Neural-network predictions for possibly hypothetical materials (not simulated directly)

## C₈H₁₉ClTlN in P1̄, No. 2
ML-r2SCAN+rVV10 shifted to the HSE06 gap results
limiting efficiency of a 0.5-micrometre-thick solar cell based on the direct absorption spectrum: 0.0 %